Neural-network predictions for possibly hypothetical materials

compound	symmetry	functional	bare plasma frequency ωpl [eV]
Mg3PdNi2In3 intermetallic	#189	ML-DFT-r2SCAN	4.95
Ba4SrAu2 intermetallic	#46	ML-DFT-r2SCAN	1.60
Y2Ni3AgSi4 (yttrium nickel silver silicide)	#115	ML-DFT-r2SCAN	5.02
La3GePd7Rh3	#74	ML-DFT-r2SCAN	2.75
Si6Hg2W10Au	#140	ML-DFT-r2SCAN	2.97
Nb4VMo3	Pmmm	ML-DFT-r2SCAN	5.25
YFe6Sn6	Immm	ML-DFT-r2SCAN	2.42
Sc2IrZn16	R3m	ML-DFT-r2SCAN	3.35